Approximate values: calculated results with some random noise added.

What does approximate HSE06 give for the (−2/−3) CTL below the CBM of a magnesium divacancy (VMg–VMg) in cubic MgO (Fm-3m)? 4.7 eV.
For a complex of Li substituting for Zn and a Ga vacancy (LiZn–VGa) in monoclinic InGaZnO4 (P2/m, ordered arrangement of the alloy atoms) (remark: Li_Zn–v_Ga(0) can rearrange into a lower defect; the host may rearrange around Li_Zn–v_Ga(-1); Li_Zn–v_Ga can rearrange into a lower defect), the approximate HSE06 (0/−1) CTL below the CBM is 1.8 eV.
The (+1/0) CTL below the CBM obtained with approximate HSE06 for a complex of a S substitutional and a Se substitutional (SSi–SeSi) in c-Si is 0.2 eV.
Within the approximate HSE06 approximation, the (−1/−2) CTL below the CBM for a complex of N substituting for O and an O vacancy (NO–VO) in monoclinic ordered Hf0.5Zr0.5O2 (Pc, ordered arrangement of the alloy atoms) (remark: a level of N_O–v_O may be missing) takes the value 0.2 eV.
According to approximate HSE06, the (+1/0) CTL below the CBM for a complex of Al substituting for Hf and Ti substituting for Hf (AlHf–TiHf) in monoclinic ordered Hf0.5Zr0.5O2 (Pc, ordered arrangement of the alloy atoms) (remark: Al_Hf–Ti_Hf(+1) can rearrange into a lower defect; Al_Hf–Ti_Hf can rearrange into a lower defect; the host may rearrange around Al_Hf–Ti_Hf(+1)) equals 4.65 eV.
Within approximate HSE06, the (+1/0) CTL below the CBM for a complex of Mg substituting for Sc and Zr substituting for Sc (MgSc–ZrSc) in cubic Sc2O3 comes to 5.40 eV.
Approximate HSE06 | B on Si's site next to a vacancy of Si in diamond cubic Si (Fd-3m) | (0/−1) CTL below the CBM | about 0.83 eV
Property: (+2/+1) CTL below the CBM; system: La on Zr's site next to Ta on Zr's site in monoclinic ZrO2 (P21/c) (remark: the host may rearrange around La_Zr–Ta_Zr(+2)); approximate HSE06 value: about 4.15 eV.
Result for La on Hf's site next to Ta on Hf's site in HfO2 (Pca21) (remark: some electrons of La_Hf–Ta_Hf(-4) may be the host's own; La_Hf–Ta_Hf(-4) may not be converged), approximate HSE06 level, (−3/−4) CTL below the CBM: about 0.41 eV.
In approximate HSE06, the (+2/+1) CTL below the CBM associated with a complex of a native O interstitial and a native O interstitial (O_i–O_i) in alpha-Al2O3 (R-3c) is 7.03 eV.
System: a complex of Hf substituting for Si and an interstitial F atom (Hf_Si–F_i) in low quartz (SiO2) (remark: Hf_Si–F_i(+1) can rearrange into a lower defect; the host may rearrange around Hf_Si–F_i(0); Hf_Si–F_i can rearrange into a lower defect; the host may rearrange around Hf_Si–F_i(+1)); functional: approximate HSE06; (+1/0) CTL below the CBM: about 6.79 eV.
In this work, the (+1/0) CTL below the CBM for a complex of Cu substituting for Zn and an interstitial Li atom (Cu_Zn–Li_i) in zincite (ZnO) at the approximate HSE06 level is about 1.5 eV.
For Li on Ga's site next to Sn on Ga's site in wurtzite GaN (P63mc), the (+1/0) CTL below the CBM expected from approximate HSE06 is 3.3 eV.
For reference, the approximate HSE06 (+1/0) CTL below the CBM for a complex of La substituting for Zr and N substituting for O (LaZr–NO) in monoclinic ZrO2 (P2_1/c) is about 2.8 eV.
The short answer is that the approximate HSE06 (−2/−3) CTL below the CBM for a complex of C substituting for O and La substituting for Hf (CO–LaHf) in monoclinic HfO2 (P2_1/c) is 2.02 eV.
The short answer is that the approximate HSE06 (0/−1) CTL below the CBM for a complex of a lattice vacancy and an interstitial H atom (V_C–H_i) in cubic diamond (C) is 3.1 eV.
